Estimates from a network trained on simulations for real and hypothetical materials (not calculations).

compound, theory, remark, estimated E_Tauc [eV]
melt-quenched amorphous (SiO₂)₀.₆₆₇(B₂O₃)₀.₂₂(Ta₂O₅)₀.₁₁₃, ML-r²SCAN with HSE06's shift, a learned potential made the glass; this method failed a lab check, 5.55
amorphous Fe61B39 oxide, ML-r²SCAN with HSE06's shift, a learned potential made the glass; this method failed a lab check, 4.06